Approximate values from a learned model.

Q: What does an ML model of a dielectric-dependent hybrid+SOC give for Na0.5Ag0.5TaO3/KTa0.5Nb0.5O3 on NaTa0.25Nb0.75O3(001) (remark: this method failed a lab check)?
A: The conduction band lineup (KTa<sub>0.5</sub>Nb<sub>0.5</sub>O<sub>3</sub> measured from Na<sub>0.5</sub>Ag<sub>0.5</sub>TaO<sub>3</sub>) is -0.7 eV.

Q: What does an ML model of a dielectric-dependent hybrid+SOC give for the interface of Na<sub>0.5</sub>Ag<sub>0.5</sub>SbO<sub>3</sub> with YAlO<sub>3</sub> on a (001) YAlO<sub>3</sub> substrate (remark: this method failed a lab check)?
A: The conduction band lineup (YAlO<sub>3</sub> measured from Na<sub>0.5</sub>Ag<sub>0.5</sub>SbO<sub>3</sub>) is 3.9 eV.

Task: estimate the ML model of a dielectric-dependent hybrid+SOC result for the interface of Ba<sub>0.5</sub>Pb<sub>0.5</sub>Zr<sub>0.5</sub>Ge<sub>0.5</sub>O<sub>3</sub> with LaAl<sub>0.25</sub>Lu<sub>0.75</sub>O<sub>3</sub> on a (001) KNbO<sub>3</sub> substrate (remark: this method failed a lab check).
Answer: conduction band lineup (LaAl<sub>0.25</sub>Lu<sub>0.75</sub>O<sub>3</sub> measured from Ba<sub>0.5</sub>Pb<sub>0.5</sub>Zr<sub>0.5</sub>Ge<sub>0.5</sub>O<sub>3</sub>) 2.3 eV

Task: estimate the ML model of a dielectric-dependent hybrid+SOC result for the interface of LaAl<sub>0.75</sub>Sc<sub>0.25</sub>O<sub>3</sub> with KTaO<sub>3</sub> on a (001) K<sub>0.5</sub>Ag<sub>0.5</sub>TaO<sub>3</sub> substrate (remark: this method failed a lab check).
Answer: conduction band lineup (KTaO<sub>3</sub> measured from LaAl<sub>0.75</sub>Sc<sub>0.25</sub>O<sub>3</sub>) -2.3 eV

Task: estimate the ML model of a dielectric-dependent hybrid+SOC result for β-Al0.25In0.25Ga1.5O3/β-Al0.5In0.5GaO3 on β-In0.25Ga1.75O3(001) (remark: this method failed a lab check).
Answer: conduction band lineup (β-Al<sub>0.5</sub>In<sub>0.5</sub>GaO<sub>3</sub> measured from β-Al<sub>0.25</sub>In<sub>0.25</sub>Ga<sub>1.5</sub>O<sub>3</sub>) 0.0 eV

Q: What does an ML model of a dielectric-dependent hybrid+SOC give for β-Al0.75In0.5Ga0.75O3/β-Al1.5In0.5O3 on β-Al0.25Ga1.75O3(010) (remark: this method failed a lab check)?
A: The conduction band lineup (β-Al<sub>1.5</sub>In<sub>0.5</sub>O<sub>3</sub> measured from β-Al<sub>0.75</sub>In<sub>0.5</sub>Ga<sub>0.75</sub>O<sub>3</sub>) is 0.9 eV.

Q: What does an ML model of a dielectric-dependent hybrid+SOC give for the interface of Ba<sub>0.5</sub>Sr<sub>0.5</sub>Hf<sub>0.25</sub>Sn<sub>0.75</sub>O<sub>3</sub> with KNbO<sub>3</sub> on a (001) KTaO<sub>3</sub> substrate (remark: this method failed a lab check)?
A: The conduction band lineup (KNbO<sub>3</sub> measured from Ba<sub>0.5</sub>Sr<sub>0.5</sub>Hf<sub>0.25</sub>Sn<sub>0.75</sub>O<sub>3</sub>) is -1.9 eV.

Q: What does an ML model of a dielectric-dependent hybrid+SOC give for the interface of KSbO<sub>3</sub> with SrSnO<sub>3</sub> on a (001) BaSn<sub>0.5</sub>Ti<sub>0.5</sub>O<sub>3</sub> substrate (remark: this method failed a lab check)?
A: The conduction band lineup (SrSnO<sub>3</sub> measured from KSbO<sub>3</sub>) is 2.6 eV.

Task: estimate the ML model of a dielectric-dependent hybrid+SOC result for the interface of BiAlO<sub>3</sub> with BaTiO<sub>3</sub> on a (001) Y<sub>0.5</sub>Bi<sub>0.5</sub>Al<sub>0.5</sub>Lu<sub>0.5</sub>O<sub>3</sub> substrate (remark: this method failed a lab check).
Answer: conduction band lineup (BaTiO<sub>3</sub> measured from BiAlO<sub>3</sub>) 0.0 eV

Task: estimate the ML model of a dielectric-dependent hybrid+SOC result for BaSnO3/LaAl0.5Sc0.5O3 on SrSnO3(001) (remark: this method failed a lab check).
Answer: conduction band lineup (LaAl<sub>0.5</sub>Sc<sub>0.5</sub>O<sub>3</sub> measured from BaSnO<sub>3</sub>) 3.3 eV

Q: What does an ML model of a dielectric-dependent hybrid+SOC give for the interface of β-(In<sub>0.125</sub>Ga<sub>0.875</sub>)<sub>2</sub>O<sub>3</sub> with β-(Al<sub>0.75</sub>Ga<sub>0.25</sub>)<sub>2</sub>O<sub>3</sub> on a (−201) β-Ga<sub>2</sub>O<sub>3</sub> substrate (remark: this method failed a lab check)?
A: The conduction band lineup (β-Al<sub>1.5</sub>Ga<sub>0.5</sub>O<sub>3</sub> measured from β-In<sub>0.25</sub>Ga<sub>1.75</sub>O<sub>3</sub>) is 1.2 eV.

Q: What does an ML model of a dielectric-dependent hybrid+SOC give for the interface of YLuO<sub>3</sub> with SrZrO<sub>3</sub> on a (001) YScO<sub>3</sub> substrate (remark: this method failed a lab check)?
A: The conduction band lineup (SrZrO<sub>3</sub> measured from YLuO<sub>3</sub>) is -1.5 eV.

Q: What does an ML model of a dielectric-dependent hybrid+SOC give for the interface of β-Al<sub>0.25</sub>In<sub>0.25</sub>Ga<sub>1.5</sub>O<sub>3</sub> with β-Al<sub>0.5</sub>In<sub>0.5</sub>GaO<sub>3</sub> on a (−201) β-Ga<sub>2</sub>O<sub>3</sub> substrate (remark: this method failed a lab check)?
A: The conduction band lineup (β-Al<sub>0.5</sub>In<sub>0.5</sub>GaO<sub>3</sub> measured from β-Al<sub>0.25</sub>In<sub>0.25</sub>Ga<sub>1.5</sub>O<sub>3</sub>) is 0.0 eV.

Q: What does an ML model of a dielectric-dependent hybrid+SOC give for the interface of CaTiO<sub>3</sub> with PbTi<sub>0.5</sub>Ge<sub>0.5</sub>O<sub>3</sub> on a (001) SrZr<sub>0.25</sub>Hf<sub>0.75</sub>O<sub>3</sub> substrate (remark: this method failed a lab check)?
A: The conduction band lineup (PbTi<sub>0.5</sub>Ge<sub>0.5</sub>O<sub>3</sub> measured from CaTiO<sub>3</sub>) is 0.2 eV.

Task: estimate the ML model of a dielectric-dependent hybrid+SOC result for the interface of β-Ga<sub>2</sub>O<sub>3</sub> with β-(Al<sub>0.75</sub>In<sub>0.25</sub>)<sub>2</sub>O<sub>3</sub> on a (010) β-Al<sub>0.25</sub>Ga<sub>1.75</sub>O<sub>3</sub> substrate (remark: this method failed a lab check).
Answer: conduction band lineup (β-Al<sub>1.5</sub>In<sub>0.5</sub>O<sub>3</sub> measured from β-Ga<sub>2</sub>O<sub>3</sub>) 0.8 eV

Q: What does an ML model of a dielectric-dependent hybrid+SOC give for the interface of La<sub>0.5</sub>Y<sub>0.5</sub>InO<sub>3</sub> with SrZrO<sub>3</sub> on a (001) K<sub>0.5</sub>Na<sub>0.5</sub>Ta<sub>0.5</sub>Nb<sub>0.5</sub>O<sub>3</sub> substrate (remark: this method failed a lab check)?
A: The conduction band lineup (SrZrO<sub>3</sub> measured from La<sub>0.5</sub>Y<sub>0.5</sub>InO<sub>3</sub>) is 0.3 eV.

Task: estimate the ML model of a dielectric-dependent hybrid+SOC result for the interface of K<sub>0.5</sub>Ag<sub>0.5</sub>TaO<sub>3</sub> with Ba<sub>0.5</sub>Pb<sub>0.5</sub>ZrO<sub>3</sub> on a (001) PbZr<sub>0.75</sub>Ti<sub>0.25</sub>O<sub>3</sub> substrate (remark: this method failed a lab check).
Answer: conduction band lineup (Ba<sub>0.5</sub>Pb<sub>0.5</sub>ZrO<sub>3</sub> measured from K<sub>0.5</sub>Ag<sub>0.5</sub>TaO<sub>3</sub>) 1.1 eV

Q: What does an ML model of a dielectric-dependent hybrid+SOC give for the interface of CaSnO<sub>3</sub> with SrSn<sub>0.25</sub>Ti<sub>0.75</sub>O<sub>3</sub> on a (001) CaTiO<sub>3</sub> substrate (remark: this method failed a lab check)?
A: The conduction band lineup (SrSn<sub>0.25</sub>Ti<sub>0.75</sub>O<sub>3</sub> measured from CaSnO<sub>3</sub>) is -0.8 eV.

Task: estimate the ML model of a dielectric-dependent hybrid+SOC result for PbZr0.25Sn0.75O3/BaSn0.25Ti0.75O3 on BiScO3(001) (remark: this method failed a lab check).
Answer: conduction band lineup (BaSn<sub>0.25</sub>Ti<sub>0.75</sub>O<sub>3</sub> measured from PbZr<sub>0.25</sub>Sn<sub>0.75</sub>O<sub>3</sub>) -0.6 eV

Task: estimate the ML model of a dielectric-dependent hybrid+SOC result for the interface of Sr<sub>0.5</sub>Ca<sub>0.5</sub>TiO<sub>3</sub> with LaAlO<sub>3</sub> on a (001) AgNbO<sub>3</sub> substrate (remark: this method failed a lab check).
Answer: conduction band lineup (LaAlO<sub>3</sub> measured from Sr<sub>0.5</sub>Ca<sub>0.5</sub>TiO<sub>3</sub>) 1.6 eV

Task: estimate the ML model of a dielectric-dependent hybrid+SOC result for the interface of AgNbO<sub>3</sub> with BiScO<sub>3</sub> on a (001) SrTiO<sub>3</sub> substrate (remark: this method failed a lab check).
Answer: conduction band lineup (BiScO<sub>3</sub> measured from AgNbO<sub>3</sub>) 1.4 eV

Q: What does an ML model of a dielectric-dependent hybrid+SOC give for SrSnO3/La0.5Bi0.5ScO3 on Ba0.5Sr0.5TiO3(001) (remark: this method failed a lab check)?
A: The conduction band lineup (La<sub>0.5</sub>Bi<sub>0.5</sub>ScO<sub>3</sub> measured from SrSnO<sub>3</sub>) is 0.8 eV.

Task: estimate the ML model of a dielectric-dependent hybrid+SOC result for the interface of LaAlO<sub>3</sub> with AgTaO<sub>3</sub> on a (001) PrScO<sub>3</sub> substrate (remark: this method failed a lab check).
Answer: conduction band lineup (AgTaO<sub>3</sub> measured from LaAlO<sub>3</sub>) -1.4 eV

Task: estimate the ML model of a dielectric-dependent hybrid+SOC result for the interface of Ba<sub>0.5</sub>Sr<sub>0.5</sub>ZrO<sub>3</sub> with SrHfO<sub>3</sub> on a (001) SrHf<sub>0.75</sub>Ti<sub>0.25</sub>O<sub>3</sub> substrate (remark: this method failed a lab check).
Answer: conduction band lineup (SrHfO<sub>3</sub> measured from Ba<sub>0.5</sub>Sr<sub>0.5</sub>ZrO<sub>3</sub>) 0.8 eV

Task: estimate the ML model of a dielectric-dependent hybrid+SOC result for the interface of BiScO<sub>3</sub> with Ba<sub>0.5</sub>Ca<sub>0.5</sub>Zr<sub>0.25</sub>Hf<sub>0.75</sub>O<sub>3</sub> on a (001) KTaO<sub>3</sub> substrate (remark: this method failed a lab check).
Answer: conduction band lineup (Ba<sub>0.5</sub>Ca<sub>0.5</sub>Zr<sub>0.25</sub>Hf<sub>0.75</sub>O<sub>3</sub> measured from BiScO<sub>3</sub>) 1.1 eV

Q: What does an ML model of a dielectric-dependent hybrid+SOC give for SrZr0.25Hf0.75O3/Ba0.5Sr0.5Hf0.25Ti0.75O3 on LSAT(001) (remark: this method failed a lab check)?
A: The conduction band lineup (Ba<sub>0.5</sub>Sr<sub>0.5</sub>Hf<sub>0.25</sub>Ti<sub>0.75</sub>O<sub>3</sub> measured from SrZr<sub>0.25</sub>Hf<sub>0.75</sub>O<sub>3</sub>) is -2.1 eV.

Q: What does an ML model of a dielectric-dependent hybrid+SOC give for SrHf0.25Ti0.75O3/CaZr0.75Ti0.25O3 on SrTiO3(001) (remark: this method failed a lab check)?
A: The conduction band lineup (CaZr<sub>0.75</sub>Ti<sub>0.25</sub>O<sub>3</sub> measured from SrHf<sub>0.25</sub>Ti<sub>0.75</sub>O<sub>3</sub>) is 0.9 eV.

Task: estimate the ML model of a dielectric-dependent hybrid+SOC result for the interface of Ca<sub>0.5</sub>Pb<sub>0.5</sub>Zr<sub>0.5</sub>Hf<sub>0.5</sub>O<sub>3</sub> with Ca<sub>0.5</sub>Pb<sub>0.5</sub>SnO<sub>3</sub> on a (001) BaTiO<sub>3</sub> substrate (remark: this method failed a lab check).
Answer: conduction band lineup (Ca<sub>0.5</sub>Pb<sub>0.5</sub>SnO<sub>3</sub> measured from Ca<sub>0.5</sub>Pb<sub>0.5</sub>Zr<sub>0.5</sub>Hf<sub>0.5</sub>O<sub>3</sub>) -1.5 eV

Q: What does an ML model of a dielectric-dependent hybrid+SOC give for the interface of β-(Al<sub>0.75</sub>Ga<sub>0.25</sub>)<sub>2</sub>O<sub>3</sub> with β-Al<sub>0.75</sub>In<sub>0.5</sub>Ga<sub>0.75</sub>O<sub>3</sub> on a (010) β-Al<sub>0.75</sub>In<sub>0.5</sub>Ga<sub>0.75</sub>O<sub>3</sub> substrate (remark: this method failed a lab check)?
A: The conduction band lineup (β-Al<sub>0.75</sub>In<sub>0.5</sub>Ga<sub>0.75</sub>O<sub>3</sub> measured from β-Al<sub>1.5</sub>Ga<sub>0.5</sub>O<sub>3</sub>) is -1.4 eV.

Q: What does an ML model of a dielectric-dependent hybrid+SOC give for the interface of KNbO<sub>3</sub> with PbZrO<sub>3</sub> on a (001) LaInO<sub>3</sub> substrate (remark: this method failed a lab check)?
A: The conduction band lineup (PbZrO<sub>3</sub> measured from KNbO<sub>3</sub>) is 1.3 eV.

Task: estimate the ML model of a dielectric-dependent hybrid+SOC result for the interface of β-(Al<sub>0.375</sub>Ga<sub>0.625</sub>)<sub>2</sub>O<sub>3</sub> with β-(Al<sub>0.625</sub>Ga<sub>0.375</sub>)<sub>2</sub>O<sub>3</sub> on a (001) β-Al<sub>0.75</sub>In<sub>0.25</sub>GaO<sub>3</sub> substrate (remark: this method failed a lab check).
Answer: conduction band lineup (β-Al<sub>1.25</sub>Ga<sub>0.75</sub>O<sub>3</sub> measured from β-Al<sub>0.75</sub>Ga<sub>1.25</sub>O<sub>3</sub>) 0.5 eV

Task: estimate the ML model of a dielectric-dependent hybrid+SOC result for the interface of LaScO<sub>3</sub> with K<sub>0.5</sub>Na<sub>0.5</sub>NbO<sub>3</sub> on a (001) LaScO<sub>3</sub> substrate (remark: this method failed a lab check).
Answer: conduction band lineup (K<sub>0.5</sub>Na<sub>0.5</sub>NbO<sub>3</sub> measured from LaScO<sub>3</sub>) -3.1 eV